Machine-learning estimates, not calculations

1. cesium(100) (Im-3m)/NaMgAs(101) (P4/nmm) interface: estimated r²SCAN+rVV10 (remark: this method failed a lab check: work of separation) work of separation 0.3 J/m^2